Approximate values from a learned model for possibly hypothetical materials

We ran ML-r²SCAN on Zr2V4Zn3C3 (space group C2/c) and found that its interband contribution to ε_2 at 0.75 eV is 46.9.